The ML-estimated band gap shown by CdSe0.34S0.66 is 2.34 electron volts.